SrMgZr2O6 (space group C2/c) / ML-r2SCAN / static εr 12
NaBiGeS3 (space group P21/m) / ML-r²SCAN and r²SCAN+rVV10 / static εr 36
Hf3Zr3CoNi2Ir3 (space group P1) / ML-r2SCAN / modulus of rigidity (G) 56 GPa
Sr0.5Pb0.5HfO3/La0.5Y0.5ScO3 heterojunction, strained to NaNbO3 (001) / an ML model of a dielectric-dependent hybrid+SOC (remark: this method failed a lab check) / conduction band lineup (La0.5Y0.5ScO3 measured from Sr0.5Pb0.5HfO3) 1.8 eV
crystalline Ta3Cd on amorphous HfO2 with 7 O/nm² between them / ML-r2SCAN (remark: a learned potential made the glass; this method failed a lab check) / Φm,eff 3.9 eV
KBiTe(10-11) surface (space group R-3m) / ML-r²SCAN+rVV10 / surface energy per unit area 0.3 J/m2
amorphous Sb97Ti3 oxynitride with 31% N / ML-r2SCAN (remark: a learned potential made the glass) / formation energy -1.2 eV/atom
RhRuPt4 (space group I4/mcm) / ML-r2SCAN / ΔHf 0.0 eV/atom